Values estimated by a neural network (not first-principles results)

Crystal  Method  Remark  Static relative permittivity
non-crystalline Si–Sb–Se–S (24 at.% Si, 20 at.% Sb, 49 at.% Se and 7 at.% S)  ML-r²SCAN  a learned potential made the glass  10.2